Surrogate-model predictions

formula  space group  system  theory  remark  ε(0/-1) referenced to the valence band edge [eV]
4H-SiC  P63mc  S occupying one Si site adjacent to interstitial H  estimated HSE06  shallow levels aren't counted  2.7